Estimated by a model fitted to DFT

monoclinic HfO2, strontium–aluminum defect pair (Sr_Hf–Al_Hf) by surrogate HSE06 → pair binding energy (> 0 is attractive) for n-type limit, EF = Ec 0.22 eV
GaN, lithium–lanthanum defect pair (Li_i–La_Ga) by ML-HSE06 → pair binding energy (> 0 is attractive) for La_Ga^{×} + Li_i^{•} -> (La_Ga–Li_i)^{•} 0.19 eV
4H-SiC, nickel–manganese defect pair (Ni_i–Mn_i) by ML-HSE06 → pair binding energy (> 0 is attractive) for Mn_i^{•} + Ni_i^{×} -> (Mn_i–Ni_i)^{•} 0.89 eV
alpha-Al2O3 (space group R-3c), B on Al's site next to O on Al's site by surrogate HSE06 → pair binding energy (> 0 is attractive) for n-type limit, EF = Ec 0.62 eV